Surrogate-model predictions

According to ML-predicted r2SCAN+rVV10, a KZnF3(110)/Na2Te(110) stack has a work per unit area to separate the interface into two free surfaces of 0.86 J m-2.
At the ML-predicted r2SCAN+rVV10 level, a CrB4(001)/Bi(0001) stack shows a work per unit area to separate the interface into two free surfaces of 1.3 J m-2.
According to ML-predicted r2SCAN+rVV10, a CoGa(110)/Ir(111) stack has a work per unit area to separate the interface into two free surfaces of 4.67 J m-2.
At the ML-predicted r2SCAN+rVV10 level, I4/mmm In(001) on Pm-3m HfRu(111) shows a work per unit area to separate the interface into two free surfaces of 3.32 J m-2.